ML-DFT-r2SCAN predicts that amorphous Sn0.73In0.15Ga0.12O1.865 (remark: a learned potential made the glass) has a static dielectric constant of 14.6. ML-DFT-r2SCAN predicts that amorphous C32Si68 (2.449 g/cc) (remark: a learned potential made the glass) has a static dielectric constant of 16.6. ML-DFT-r2SCAN predicts that amorphous Si39Na38Zr16Fe7 oxynitride with 25% N (remark: a learned potential made the glass) has a static dielectric constant of 9.5. ML-DFT-r2SCAN gives amorphous B69C26Cu5 at 1.921 g/cm³ (remark: a learned potential made the glass) a static dielectric constant of 13.7. ML-DFT-r2SCAN predicts that amorphous ZrO2-La2O3-TiO2-SiO2 (molar ratio 44:19:21.4:15.5) (remark: a learned potential made the glass) has a static dielectric constant of 21.2. ML-DFT-r2SCAN gives amorphous Ge40Zn39Ti14In7 oxide (remark: a learned potential made the glass) a static dielectric constant of 12.2. ML-DFT-r2SCAN gives amorphous Al56Hf44 oxynitride with 49% N (remark: a learned potential made the glass) a static dielectric constant of 15.9. ML-DFT-r2SCAN gives amorphous Se58La29Ag13 (remark: a learned potential made the glass) a static dielectric constant of 22.9. ML-DFT-r2SCAN gives amorphous Ta0.67Si0.33O0.82N1.01 (remark: a learned potential made the glass) a static dielectric constant of 18.1. ML-DFT-r2SCAN predicts that amorphous WO3-doped HfO2 (12 mol% WO3) (remark: a learned potential made the glass) has a static dielectric constant of 17.7. ML-DFT-r2SCAN gives amorphous Ta62Si27Ti11 oxide (remark: a learned potential made the glass) a static dielectric constant of 13.3. ML-DFT-r2SCAN gives amorphous Zr70Si17Hf13 oxynitride with 15% N (remark: a learned potential made the glass) a static dielectric constant of 20.9.